## amorphous Sr54Si35La11 oxynitride with 36% N
ML-r²SCAN results
remark: a learned potential made the glass
ΔEf: -2.40 eV per atom

## a-As9S77Sb7Si7
ML-r2SCAN+D3 results
remark: a learned potential made the glass
ΔEf: -0.14 eV per atom

## a-Ga12Ge8S80
ML-r2SCAN+D3 results
remark: a learned potential made the glass
ΔEf: -0.18 eV per atom

## a-Ta0.41Si0.39La0.2OxNy (N/(N+O) = 0.29)
ML-r²SCAN results
remark: a learned potential made the glass
ΔEf: -2.50 eV per atom

## a-Al24Ga20Ge15Se15Te26
ML-r2SCAN+D3 results
remark: a learned potential made the glass
ΔEf: -0.42 eV per atom

## a-Si0.4Mg0.28Ta0.24Al0.08OxNy (N/(N+O) = 0.23)
ML-r²SCAN results
remark: a learned potential made the glass
ΔEf: -2.47 eV per atom

## a-As24Ga36Ge25Se9Te6
ML-r2SCAN+D3 results
remark: a learned potential made the glass
ΔEf: -0.21 eV per atom

## amorphous Si86Ti8Y6 oxide
ML-r²SCAN results
remark: a learned potential made the glass
ΔEf: -2.99 eV per atom